crystal & symmetry & functional & imaginary part of the dielectric constant due to interband transitions at 1.5 eV \\
\hline
rhombohedral InAg9Ca2 & R-3m & ML-DFT (r2SCAN) & 16.2 \\